Predictions of a model fitted to DFT for real and hypothetical materials

Calculations on Ca2FeLa4Si5V2 [R3m, rhombohedral] with ML-r²SCAN yield a second-order elastic constant C33 of 81 GPa.
Calculations on C10H8F3PO [Cmc2_1, orthorhombic] with ML-r2SCAN+rVV10 yield a second-order elastic constant C33 of 15 GPa.